# A fitted model's guesses

At the ML-r²SCAN level, triclinic CORbZn$_3$ (P1) shows an enthalpy of formation of -0.57 eV/atom.

According to ML-r²SCAN, orthorhombic germylrubidium (RbGeH$_3$) (Pnma) has an enthalpy of formation of -0.19 eV/atom.

At the ML-r²SCAN level, monoclinic AtK$_3$O$_6$Rb$_2$ (C2/m) shows an enthalpy of formation of -1.24 eV/atom.

At the ML-r²SCAN level, tetragonal AuIn$_3$Rh$_4$ (P4/mmm) shows an enthalpy of formation of -0.39 eV/atom.

According to ML-r²SCAN, Zr5Cu3Ni2Ir2 (P-3) has an enthalpy of formation of -0.49 eV/atom.

At the ML-r2SCAN+U level, monoclinic Ba$_4$Ce$_3$O$_{32}$Te$_8$V (C2/m) shows an enthalpy of formation of -2.16 eV/atom.

According to ML-r²SCAN, trigonal Ba$_2$CuNi$_3$Si$_2$ (P3m1) has an enthalpy of formation of -0.41 eV/atom.

At the ML-r²SCAN level, BaCdFe2Sn2 (F-43m) shows an enthalpy of formation of -0.02 eV/atom.

According to ML-r²SCAN, rhombohedral CaO$_6$TiY$_2$ (R$\bar{3}$) has an enthalpy of formation of -3.58 eV/atom.

At the ML-r²SCAN level, monoclinic Nb$_3$W$_3$Zr (Cm) shows an enthalpy of formation of 0.02 eV/atom.

According to ML-r²SCAN, monoclinic NaO$_6$OsY$_2$ (P2$_1$/c) has an enthalpy of formation of -2.67 eV/atom.

At the ML-r2SCAN+U level, double perovskite Ba$_2$DyO$_6$Sb shows an enthalpy of formation of -3.04 eV/atom.